Surrogate-model predictions

| compound | symmetry | case | theory | remark | result |
|---|---|---|---|---|---|
| 4H-SiC | - | substitutional B on the Si sublattice paired with a Fe atom at an interstitial site | surrogate HSE06 | - | binding energy (Fermi level at the conduction band's bottom) 0.55 eV |
| hexagonal La2O3 | - | magnesium on the lanthanum site paired with a nickel interstitial | estimated HSE06 | shallow levels aren't counted | +1/0 ionization level above the VBM 2.47 eV |
| CaF2 | Fm-3m | Cu_i interstitial beside Zn in place of one Ca atom | ML-predicted HSE06 | - | binding energy (positive if they attract) (Zn_Ca(0) + Cu_i(-1) → Zn_Ca–Cu_i(-1)) 1.88 eV |
| monoclinic ZrO2 | P21/c | Be on the Zr sublattice directly beside Be substituting for Zr | ML-predicted HSE06 | - | binding energy for Be_Zr(-1) + Be_Zr(0) → Be_Zr–Be_Zr(-1) 1.61 eV |
| corundum (Al2O3) | - | substitutional Ni on the Al site in the first coordination shell of one Ca atom in place of a host Al atom | surrogate HSE06 | - | energy gain upon Ca_Al(-1) + Ni_Al(-1) → Ca_Al–Ni_Al(-2) -0.28 eV |
| tetragonal SrTiO3 | - | P occupying one Sr site and substitutional Mg on the Ti site side by side | estimated HSE06 | shallow levels aren't counted | transition level above valence band (-1/-3) 3.2 eV |
| zinc-blende ZnS | - | complex of P substituting for S and an extra, interstitial H atom | ML-predicted HSE06 | - | binding energy, neutral complex from neutral partners 3.58 eV |
| diamond (C) | - | nearest-neighbor pair of interstitial O and Bi replacing a C atom | surrogate HSE06 | - | binding energy, neutral complex from neutral partners 1.25 eV |
| Si-I | - | complex of a substitutional Se atom and a vanadium interstitial | ML-estimated HSE06 | - | binding energy of the complex for Se(Si)• + vanadiumᵢ• → (Se(Si)–vanadiumᵢ)•• (positive means attraction) 0.45 eV |
| HfO2 | Pca21 | migration of interstitial Cr, polar orthorhombic, charge +6 | ML-estimated HSE06 | - | migration barrier 2.4 eV |
| HfZrO4 | Pc | complex of La on the Zr sublattice and a single Zn atom replacing Hf at nearest-neighbour separation, an ordered alloy | ML-HSE06 | - | binding energy in the neutral charge state 1.23 eV |
| α-quartz SiO2 | - | Sn on Si's site next to Sn on Si's site | ML-HSE06 | shallow levels aren't counted | (0/-1) level measured from the valence band maximum 5.94 eV |
| zinc-blende GaAs | F-43m | first-neighbour pair formed by the H_i defect and substitutional La on the Ga site | ML-estimated HSE06 | - | binding energy (attraction positive) for La_Ga(0) + H_i(+1) → La_Ga–H_i(+1) 0.36 eV |
| zinc-blende ZnTe | - | nearest-neighbour configuration of substitutional N on the Te site and the Ga-on-Zn substitution | estimated HSE06 | - | complex binding energy for total charge 0 0.6 eV |
| sinoite (Si2N2O) | - | Cu interstitial beside a C atom occupying a N site | ML-predicted HSE06 | - | pair binding energy (C_N(0) + Cu_i(+2) → C_N–Cu_i(+2)) 0.43 eV |
| wurtzite GaN | P63mc | tantalum on the gallium site beside substitutional carbon on the nitrogen sublattice | ML-estimated HSE06 | - | energy lowering upon pairing, C_N(-1) + Ta_Ga(+2) → C_N–Ta_Ga(+1) 1.41 eV |
| wurtzite AlN | - | substitutional Mn on the Al sublattice beside K at an Al site | ML-predicted HSE06 | shallow levels aren't counted | position of the 0/-1 level above the VBM 1.77 eV |
| diamond-cubic Ge | Fd-3m | F_Ge-Cu_i pair | ML-HSE06 | shallow levels aren't counted | transition level below conduction band (+2/+1) 0.56 eV |
| InGaZnO4 | P2/m | one Nb atom in place of a host Zn atom as a nearest neighbour of Si at a site normally held by Zn, an ordered alloy | ML-HSE06 | - | binding energy for Nb_Zn(+2) + Si_Zn(+2) → Nb_Zn–Si_Zn(+4) -1.01 eV |
| rutile TiO2 | - | Ge_Ti-Li_Ti pair | estimated HSE06 | - | fixed-charge binding energy for Ge_Ti(0) + Li_Ti(-1) → Ge_Ti–Li_Ti(-1) 0.13 eV |
| ZnSe | F-43m | vacancy-mediated niobium diffusion, zinc-blende, on Zn's site, paired with a vacancy of Zn, charge +1 | ML-predicted HSE06 | - | long-range migration barrier 1.77 eV |
| bixbyite In2O3 | - | Mn on In's site next to interstitial C | ML-predicted HSE06 | shallow levels aren't counted | thermodynamic +2/+1 level above the valence band 2.34 eV |
| zinc-blende SiGe | F-43m | Al on Ge's site next to interstitial Ni, an ordered alloy | ML-predicted HSE06 | - | equilibrium binding energy at the valence band's top 0.7 eV |
| Sc2O3 | - | Cu_i [+2], bixbyite | surrogate r2SCAN | - | energy barrier for diffusion (excluding formation) 1.29 eV |